Estimated by a model fitted to DFT

* Im-3m V(110) on P42/mnm ZnF2(100): surrogate r2SCAN+rVV10 (remark: this method failed a lab check: work of separation) work of separation per unit area 2.68 J m⁻²
* NiSi2(110) with a K(100) overlayer: surrogate r2SCAN+rVV10 work of separation per unit area 1.1 J m⁻²
* P4/mmm FePd(001) on F-43m GaAs(100): surrogate r2SCAN+rVV10 (remark: this method failed a lab check: work of separation) work of separation per unit area 3.01 J m⁻²
* ScAl3C3(0001) with a TaP(001) overlayer: surrogate r2SCAN+rVV10 (remark: this method failed a lab check: work of separation) work of separation per unit area 2.78 J m⁻²